| compound | functional | remark | work of separation [J/m²] |
|---|---|---|---|
| LuScTe3 homobilayer | ML-r²SCAN+rVV10 | this method failed a lab check | 0.282 |
| Cu3Te2O6I2 homobilayer | ML-r²SCAN+rVV10 | this method failed a lab check | 0.266 |
| NiSiO homobilayer | ML-r²SCAN+rVV10 | this method failed a lab check | 0.394 |
| InSBr homobilayer | ML-r²SCAN+rVV10 | this method failed a lab check | 0.204 |
| bilayer NiC4N2H8O4 | ML-r²SCAN+rVV10 | this method failed a lab check | 0.549 |
| AgSeCl homobilayer | ML-r²SCAN+rVV10 | this method failed a lab check | 0.314 |
| VSe2I2 homobilayer | ML-r²SCAN+rVV10 | this method failed a lab check | 0.230 |
| NbReTe4 homobilayer | ML-r²SCAN+rVV10 | this method failed a lab check | 0.347 |
| CaB2N2H10 homobilayer | ML-r²SCAN+rVV10 | this method failed a lab check | 0.277 |
| BiSSe homobilayer | ML-r²SCAN+rVV10 | this method failed a lab check | 0.350 |
| InOBr homobilayer | ML-r²SCAN+rVV10 | this method failed a lab check | 0.214 |
| CsHg5Cl11 homobilayer | ML-r²SCAN+rVV10 | this method failed a lab check | 0.375 |
| CuAlP2Te6 homobilayer | ML-r²SCAN+rVV10 | this method failed a lab check | 0.289 |
| KC2H3O3 homobilayer | ML-r²SCAN+rVV10 | this method failed a lab check | 0.223 |
| 2L-I (group 64) | ML-r²SCAN+rVV10 | this method failed a lab check | 0.235 |
| PdAsS homobilayer | ML-r²SCAN+rVV10 | this method failed a lab check | 0.458 |